Crystal; Functional; Remark; Result
indium arsenide/Si0.75Ge0.25, strained to Si0.75Ge0.25 (001); ML-HSE06 with spin–orbit coupling; this method failed a lab check; valence band offset of InAs with respect to Si0.75Ge0.25 0.6 eV
aluminum phosphide/In0.5625Al0.0625Ga0.375P, strained to GaAs (001); ML-HSE06 with spin–orbit coupling; this method failed a lab check; valence band offset of AlP with respect to In0.5625Al0.0625Ga0.375P -0.4 eV
Al0.9375Ga0.0625As0.375Sb0.625/In0.25Ga0.75As0.25Sb0.75, strained to InP (110); ML-HSE06 with spin–orbit coupling; this method failed a lab check; valence band offset of Al0.9375Ga0.0625As0.375Sb0.625 with respect to In0.25Ga0.75As0.25Sb0.75 -0.6 eV
magnesium selenide/Cd0.875Mg0.125S0.8125Te0.1875, strained to InP (001); ML-HSE06 with spin–orbit coupling; this method failed a lab check; valence band offset of MgSe with respect to Cd0.875Mg0.125S0.8125Te0.1875 -0.8 eV
In0.875Al0.125As/In0.6875Ga0.3125As0.8125P0.1875 on InP(001); ML-HSE06 with spin–orbit coupling; this method failed a lab check; valence band offset of In0.875Al0.125As with respect to In0.6875Ga0.3125As0.8125P0.1875 0.1 eV
In0.1875Al0.8125As/AlAs0.875P0.125, strained to InP (001); ML-HSE06 with spin–orbit coupling; this method failed a lab check; valence band offset of In0.1875Al0.8125As with respect to AlAs0.875P0.125 0.1 eV
In0.875Ga0.125As0.8125P0.1875/Cd0.3125Mg0.6875Se, strained to InAs (001); ML-HSE06 with spin–orbit coupling; this method failed a lab check; valence band offset of In0.875Ga0.125As0.8125P0.1875 with respect to Cd0.3125Mg0.6875Se 1.3 eV
gallium arsenide/In0.1875Ga0.8125As0.5625Sb0.4375, strained to GaAs (110); ML-HSE06 with spin–orbit coupling; this method failed a lab check; valence band offset of GaAs with respect to In0.1875Ga0.8125As0.5625Sb0.4375 -0.7 eV